Predictions of a model fitted to DFT for materials that may not exist (not first-principles results):

compound, space group, case, theory, migration energy barrier [eV]
B₃GaSb₄, "P4̄3m, no. 215", "V_Sb migration, ion charge: -3, path: the easiest", ML-r2SCAN+rVV10 on a learned potential's paths, 2.17
Fe4W, I4/m, "Fe migration by the vacancy mechanism, path: the easiest", ML-r2SCAN on a learned potential's paths, 0.80
MoO, "I4₁md, no. 109", "O diffusing interstitially, path: the easiest", ML-r2SCAN on a learned potential's paths, 1.14
NiInW₂O₈, "P1, no. 1", "V_Ni migration, ion charge: 2, path: the easiest", ML-HSE06 on a learned potential's paths, 1.77
Mg5In2, Ibam, "Mg migration by the interstitial mechanism, path: the easiest", ML-r2SCAN on a learned potential's paths, 0.13
NiSm2Te4, Fd-3m, "Te migration by the vacancy mechanism, path: the easiest", ML-r2SCAN on a learned potential's paths, 0.94
Ga₃Sn, "Pm3̄n, no. 223", "V_Ga migration, path: the easiest", ML-r2SCAN on a learned potential's paths, 0.18
PON, "P2₁/c, no. 14", "V_O migration, ion charge: -2, path: the easiest", ML-HSE06 on a learned potential's paths, 1.34
Ca₂MgTeO₆, "P2₁/c, no. 14", "V_O migration, ion charge: -2, path: the easiest", ML-HSE06 on a learned potential's paths, 0.97
Ba2Sr2TiSi3O12, P-1, "O migration by the vacancy mechanism, charge: -2, path: the easiest", ML-HSE06 on a learned potential's paths, 0.67
Hf₄Mg₉Sc₃, "Imm2, no. 44", "Hf diffusing interstitially, path: the easiest", ML-r2SCAN on a learned potential's paths, 0.56
TaC2O6, P-3, "O migration by the interstitial mechanism, charge: 2, path: the easiest", ML-HSE06 on a learned potential's paths, 0.82
Bi₂MoO₆, "Aea2, no. 41", "V_O migration, ion charge: -2, path: the easiest", ML-r2SCAN on a learned potential's paths, 0.44
RhB, "Pnma, no. 62", "B diffusing interstitially, path: the easiest", ML-r2SCAN on a learned potential's paths, 0.93
Ti3Sn5Bi2S14, P-3m1, "Sn migration by the interstitial mechanism, charge: 2, path: the easiest", ML-HSE06 on a learned potential's paths, 0.68
YSb2B, P6222, "Sb migration by the interstitial mechanism, path: the easiest", ML-r2SCAN on a learned potential's paths, 0.30
TlHg₅Cl₁₁, "C2/m, no. 12", "V_Tl migration, ion charge: 1, path: the easiest", ML-HSE06 on a learned potential's paths, 1.52
InGa₅N₄, "P3m1, no. 156", "V_N migration, path: the easiest", ML-r2SCAN on a learned potential's paths, 2.19
HfTi₂O₅, "P6₃/mmc, no. 194", "V_Ti migration, ion charge: 2, path: the easiest", ML-HSE06 on a learned potential's paths, 1.98
Li₂MgSnS₄, "Pmn2₁, no. 31", "Li diffusing interstitially, ion charge: 1, path: the easiest", ML-HSE06 on a learned potential's paths, 0.49
Co₃Bi, "Pm3̄m, no. 221", "V_Co migration, path: the easiest", ML-r2SCAN on a learned potential's paths, 0.96
HfO2, Pbcn, "O migration by the vacancy mechanism, path: the easiest", ML-r2SCAN on a learned potential's paths, 0.82
TmTiVMo₉, "P6̄2m, no. 189", "vanadium diffusing interstitially, path: the easiest", ML-r2SCAN on a learned potential's paths, 0.57
HgSiO2, R-3m, "O migration by the interstitial mechanism, path: the easiest", ML-r2SCAN+U on a learned potential's paths, 0.85